Estimates, from a fitted model

Columns: ML-estimated band gap [electron volts]; ML-estimated Young's modulus [GPa]; ML-estimated shear modulus [GPa]; ML-estimated high-frequency dielectric constant; ML-estimated bulk modulus [GPa]
Na2KBiS3 [P21/c]: 2.0, 32.2, 12.8, 4.80, 21.7
Mg2AgAlTe1.6Se2.4: 2.6, 44.2, 16.2, 5.3, 48.3
GaSrLiF6: 9.5, 68, 26.5, 1.96, 56
BaO0.95Cl0.05: 4.4, 89, 33.5, 3.74, 71
ScNiO3: 0.68, 206, 78, 9.2, 196
YN0.7P0.3: 1.3, 227, 95, 9.5, 134
CeNaSiS4: 2.8, 51, 19.3, 4.38, 39.6
Te2C: 1.7, 12.7, 5.1, 6.6, 8.9
ZnSe0.09S0.91: 3.4, 87, 32.6, 5.2, 76
ZnSiSb2: 1.2, 83, 33.2, 13.0, 59
CuVTeF: 0.9, 68, 25.4, 9.3, 64
Rb2SiB4O9: 6.9, 84, 34.9, 2.37, 52
Cs3Ta2NbS11: 1.7, 27.7, 11.0, 5.1, 18.7
CaS0.92Se0.08: 4.3, 99, 42.0, 4.54, 62
Ag2MnGeS4: 2.3, 47.1, 17.4, 6.0, 59
LiB3P2S10: 3.4, 29.4, 11.6, 4.53, 18.6